At the ML-r2SCAN+rVV10 level, melt-quenched amorphous Zn₀.₅₅Ga₀.₂₃Sn₀.₂₂O₁.₃₃₅ (remark: a learned potential made the glass) shows a mass density (ρ) of 5.82 g/cc.
According to ML-r2SCAN, the (114) face of ScPtAu₂ (I4̄m2, No. 119) has a γ_surf of 1.42 J m⁻².
At the ML-r2SCAN+rVV10 level, C₆H₁₀N₄O (P1̄, No. 2) shows an effective mass of holes of 7.2 mₑ.
According to ML-r2SCAN+rVV10, melt-quenched amorphous Zr₀.₇₂Si₀.₁₅Hf₀.₁₃O₂ (remark: a learned potential made the glass) has a mass density (ρ) of 5.57 g/cc.
According to ML-r2SCAN, Hf2Ti3Sn5O15 (Pmm2) has a low-frequency dielectric constant of 39.9.
At the ML-HSE06 level, Ba₂SiAs₄ (P1̄, No. 2) shows an estimated band gap of 0.99 eV.
At the ML-r2SCAN with HSE06 band edges level, a missing O atom in orthorhombic gadolinium orthochromite (remark: further charges may be stable) shows a charge-state transition level (0/-) referenced to the VBM of 3.93 eV.
At the ML-r2SCAN level, LiVO2(OH)2 (Amm2) shows an optical dielectric constant of 3.14.
According to ML-r2SCAN, melt-quenched amorphous Si₀.₃₁Zn₀.₂₇La₀.₂₃Ba₀.₁₉O₁.₄₂₅ (remark: a learned potential made the glass) has an ε_s of 13.5.
According to ML-r2SCAN, HRbMgO₂ (P2₁, No. 4) has an estimated band gap of 4.08 eV.
At the ML-r2SCAN level, the (0001) surface of Nb6MgSn2 (P-3m1) shows a γ_surf of 1.67 J m⁻².
According to ML-r2SCAN+rVV10 with HSE06 band edges, a missing In atom in Ba₂GaInSe₅ (Cmc2₁, No. 36) (defect formation energy minimized over growth conditions) (remark: further charges may be stable) has a defect formation enthalpy with the Fermi energy at midgap of 1.49 eV.
At the ML-r2SCAN+rVV10 level, MnMo₂Se₂S₄ (P1̄, No. 2) shows a modulus of rigidity of 29.8 GPa.
At the ML-r2SCAN on a learned potential's paths level, Na migration by the vacancy mechanism in Na2SiS3 (P21/c) (charge: 1, path: the easiest) shows an activation barrier for hopping of 0.33 eV.
At the ML-r2SCAN+rVV10 with HSE06 band edges level, a R3̄m RbLuSe₂(112̄0)/Fm3̄m MgSe(100) junction shows a valence band offset (RbLuSe₂ relative to MgSe) of 0.24 eV.
At the ML-r2SCAN+rVV10 with HSE06 band edges level, a Pnma SrH₂(001)/Pm3̄m SrTiO₃(100) junction, coincidence cell 2 shows a valence band offset (SrH₂ relative to SrTiO₃) of 0.97 eV.
At the ML-HSE06 level, CrNb₂Se₄ (I4₁/amd, No. 141) shows an estimated band gap of 0.00 eV.
According to ML-r2SCAN, ZnAl₄As₄Te (I4̄, No. 82) (temperature: 300) has an average LTC at 300 K excluding isotope scattering, from r2SCAN Boltzmann transport calculations of 21.2 W m-1 K-1.
At the ML-HSE06 level, Cu₃VS₄ (P4̄3m, No. 215) shows an optical dielectric constant of 5.94.
At the ML-r2SCAN+rVV10 with HSE06 band edges level, a P4₂/nmc HfO₂(001)/P4/nmm LaSF(001) junction, coincidence cell 2 shows a valence band offset (HfO₂ relative to LaSF) of -1.92 eV.
According to ML-r2SCAN+rVV10, CsTlAg₂Cl₄ (P4/mcc, No. 124) has a modulus of rigidity of 9.0 GPa.
At the ML-r2SCAN+rVV10 with HSE06 band edges level, an As-for-S substitution in AgScP₂S₆ (P3̄1c, No. 163) (remark: further charges may be stable) shows a charge-state transition level (+/0) referenced to the VBM of 0.56 eV.
According to ML-RPBE, the (112̄0) face of Y₁₁Mn₄Co₁₄Ge₃₃ (P3m1, No. 156) has a CH₃ adsorption energy (RPBE) of 0.48 eV.
At the ML-r2SCAN level, BiAl(GaO₃)₂ (R3̄, No. 148) shows a low-frequency dielectric constant of 26.4.